Properties predicted by machine learning for possibly hypothetical materials:

- Bi(0001) in contact with rock salt-structured VC(110): ML-r2SCAN+rVV10 spacing 2.1 Å
- Pt(111) on Sr-ended SrVO3(001) (cubic perovskite structure): ML-r2SCAN+rVV10 spacing 3.0 Å
- La(111) in contact with trigonal boria-structured B2O3(01−11): ML-r2SCAN+rVV10 spacing 2.2 Å
- V(110) in contact with Ca-terminated orthorhombic perovskite-structured CaSnO3(010): ML-r2SCAN+rVV10 spacing 2.1 Å
- Sb(0001) in contact with V-terminated cubic perovskite-structured SrVO3(001): ML-r2SCAN+rVV10 spacing 2.8 Å
- Bi(0001) in contact with rhombohedral perovskite-structured LaAlO3(10−14): ML-r2SCAN+rVV10 spacing 2.5 Å
- Sn(100) in contact with B-terminated aluminium diboride-structured ScB2(0001): ML-r2SCAN+rVV10 spacing 2.2 Å
- W(110) in contact with ZrO2(101) (tetragonal zirconia type): ML-r2SCAN+rVV10 spacing 1.5 Å
- Fe(110) in contact with Ti-terminated Mn5Si3-structured Ti5Si3(10−11): ML-r2SCAN+rVV10 spacing 1.6 Å
- AgMg(110) in contact with rock salt-structured HfN(001): ML-r2SCAN+rVV10 spacing 2.6 Å
- Re(0001) in contact with fluorite-structured PbF2(110): ML-r2SCAN+rVV10 spacing 2.2 Å
- Zn(0001) in contact with fluorite-structured CdF2(111): ML-r2SCAN+rVV10 spacing 2.4 Å
- Li(110) in contact with wolframite-structured MgWO4(−111): ML-r2SCAN+rVV10 spacing 0.9 Å
- Sr(111) on Sn-ended Ti2SnC(0001) (211 MAX structure): ML-r2SCAN+rVV10 spacing 2.6 Å
- Zn(0001) in contact with In2O3(110) (bixbyite type): ML-r2SCAN+rVV10 spacing 2.2 Å
- Cu3Au(111) in contact with Co2Si-structured Ni2Si(210): ML-r2SCAN+rVV10 spacing 1.8 Å
- Bi(0001) in contact with rutile-structured RuO2(101): ML-r2SCAN+rVV10 spacing 1.9 Å
- Ir(111) in contact with β-YF3-structured YF3(010): ML-r2SCAN+rVV10 spacing 2.5 Å
- Bi(0001) in contact with wurtzite-structured BeO(10−10): ML-r2SCAN+rVV10 spacing 3.2 Å
- Pt(001) in contact with C(110) (diamond type): ML-r2SCAN+rVV10 spacing 1.8 Å
- Ce(001) in contact with Al-terminated 211 MAX-structured Ta2AlC(0001): ML-r2SCAN+rVV10 spacing 2.6 Å
- Ru(0001) in contact with molybdite-structured MoO3(100): ML-r2SCAN+rVV10 spacing 1.8 Å
- CoAl(110) in contact with BaO-terminated cubic perovskite-structured BaSnO3(001): ML-r2SCAN+rVV10 spacing 2.5 Å
- Rh(111) on HfGeO4(001) (scheelite structure): ML-r2SCAN+rVV10 spacing 1.9 Å